Machine-learning estimates, not calculations

hexagonal GeO2, first-neighbour pair formed by the Mn-on-Ge substitution and N substituting for O by surrogate HSE06 (remark: shallow levels aren't counted) => transition level above valence band (+2/+1) 0.97 eV
wurtzite AlN in P63mc, Ni atom at an interstitial site beside a Sn atom occupying an Al site by ML-HSE06 (remark: shallow levels aren't counted) => +1/-1 level relative to the VBM 4.29 eV
3C-SiC, nearest-neighbor pair of Te substituting for C and Cr replacing a C atom by surrogate HSE06 (remark: shallow levels aren't counted) => +3/+2 level, VBM-referenced 0.81 eV
zinc-blende GaP, first-neighbour pair formed by substitutional Zr on the Ga site and Si occupying one Ga site by estimated HSE06 (remark: shallow levels aren't counted) => +1/0 level relative to the VBM 1.76 eV
cubic AlAs, nearest-neighbour pair of Na on the Al sublattice and one N atom in an interstitial position by estimated HSE06 (remark: shallow levels aren't counted) => -2/-3 thermodynamic level (from VBM) 1.94 eV
monoclinic HfO2, complex of Sc occupying one Hf site and substitutional Ta on the Hf site at nearest-neighbour separation by ML-HSE06 (remark: shallow levels aren't counted) => transition level for +1/0 relative to the VBM 0.34 eV
orthorhombic Si2N2O, complex of F in place of one N atom and Mn substituting for Si by ML-predicted HSE06 (remark: shallow levels aren't counted) => -1/-2 level relative to the VBM 4.67 eV
periclase (MgO), nearest-neighbour pair of the Cu_i defect and a single C atom replacing Mg by ML-estimated HSE06 (remark: shallow levels aren't counted) => transition level above valence band (-2/-3) 5.95 eV
wurtzite GaN in P63mc, nearest-neighbor pair of Sr substituting for Ga and Ge at a Ga site by ML-predicted HSE06 (remark: shallow levels aren't counted) => transition level above valence band (+1/0) 0.36 eV
A-lanthanum oxide, complex of a La monovacancy and vanadium in an interstitial position by estimated hybrid DFT (HSE06) (remark: shallow levels aren't counted) => (-1/-2) defect level above the top of the valence band 3.95 eV
ZB GaAs, complex of substitutional In on the Ga sublattice and a C_i interstitial by ML-estimated HSE06 (remark: shallow levels aren't counted) => location of ε(0/-1) above the valence band edge 1.1 eV
HfZrO4 in Pc, empty Hf lattice site and a vacancy on the Hf sublattice side by side, an ordered alloy by ML-predicted HSE06 (remark: shallow levels aren't counted) => transition level for -4/-6 relative to the VBM 2.48 eV